Surrogate-model predictions for real and hypothetical materials

amorphous Al0.45Ta0.28Si0.27O1.187N0.485
functional: an ML model of a learned potential
density: 4.61 g/cm3